Surrogate-model predictions

The complex formed by Ti on the Hf site and a Cu interstitial defect in monoclinic HfO<sub>2</sub> was studied in ML-estimated HSE06 (remark: shallow levels aren't counted), where its (+1/0) CTL below the CBM equals 2.35 eV.
Within surrogate r²SCAN, In migration by the interstitial mechanism in ZnTe (space group F-43m) (zinc-blende, charge +1) is found to have a migration barrier of 1.12 eV.
Within estimated HSE06, Mg on Hf's site next to Mn on Zr's site in HfZrO4 (space group Pc) (an ordered alloy) (remark: shallow levels aren't counted) is found to have a (+2/+1) CTL above the VBM of 0.56 eV.
Si on N's site next to interstitial Be in wurtzite GaN (space group P63mc) was studied in ML-estimated HSE06, where its E<sub>bind</sub> for Si<sub>N</sub><sup>+1</sup> + Be<sub>i</sub><sup>+2</sup> ⇌ (Si<sub>N</sub>–Be<sub>i</sub>)<sup>+3</sup> (positive if bound) equals -0.32 eV.
Within surrogate HSE06, the complex formed by Ga on the W site and a Be interstitial defect in 2H-WSe<sub>2</sub> (space group P6<sub>3</sub>/mmc) is found to have an E<sub>bind</sub> for E<sub>F</sub> at the VBM (positive if bound) of 1.23 eV.
Within ML-HSE06, C on O's site next to Y on Mg's site in MgO (space group Fm-3m) is found to have an E<sub>bind</sub> for C<sub>O</sub><sup>+1</sup> + Y<sub>Mg</sub><sup>+1</sup> ⇌ (C<sub>O</sub>–Y<sub>Mg</sub>)<sup>+2</sup> (positive if bound) of -0.16 eV.
Within ML-estimated HSE06, the complex formed by S on the O site and Si on the Cu site in cuprite (Cu<sub>2</sub>O) is found to have an E<sub>bind</sub> for neutral pair from neutral constituents (positive if bound) of 0.01 eV.
Within ML-predicted HSE06, Ge interstitial migration in AlN (aluminum nitride) (space group P6<sub>3</sub>mc) (wurtzite, doubly positive) is found to have a migration barrier of 1.23 eV.